Rough figures, taken from calculations and perturbed at random.

Evaluating the n-SBH for an YGa/GaN(10-10) stack (remark: this method failed its lab check) with approximate r2SCAN with HSE06 band edges gives about 0.78 eV.
Question: For C49-TiSi2 on Si(110), with segregated Pd (remark: this method failed its lab check), what is the n-SBH in approximate r2SCAN with HSE06 band edges? Answer: about 0.77 eV.
With exchange and correlation described by approximate r2SCAN+rVV10 with HSE06 band edges, the n-SBH for P4/mbm Nb3Si2(100) on P63/mmc MgMoN2(0001) (remark: this method failed a lab check: a barrier's change between two metals on one substrate) is 0.85 eV.
Our approximate r2SCAN with HSE06 band edges estimate of the n-SBH for a LaGa₂/3C-SiC(100) stack (remark: this method failed its lab check) is 0.76 eV.
We report the approximate r2SCAN+rVV10 with HSE06 band edges n-SBH for P-3m1 Ag2F(10-10) on Pnma CuSbS2(001) (remark: this method failed a lab check: a barrier's change between two metals on one substrate) as about 0.53 eV.
Note that the approximate r2SCAN with HSE06 band edges n-SBH for a W/ZnSe(001) stack (remark: this method failed a lab check: a barrier's change between two contacts on one III–V crystal; this method failed a lab check: a barrier's change between two nitrides or other such compounds on Si or Ge) is about 1.40 eV.
The approximate r2SCAN with HSE06 band edges result for the n-SBH of an AuGa₂/AlGaN₂(0001) stack (remark: this method failed its lab check) is about 1.9 eV.
Approximate r2SCAN with HSE06 band edges | an AuCu₃/GaN(0001) stack (remark: this method failed its lab check) | n-SBH | about 0.9 eV
Result for a Sb/Ga₂AsP(001) stack (remark: this method failed a lab check: a barrier's change between two contacts on one III–V crystal; this method failed a lab check: a barrier's change between two nitrides or other such compounds on Si or Ge), approximate r2SCAN with HSE06 band edges level, n-SBH: about 1.25 eV.
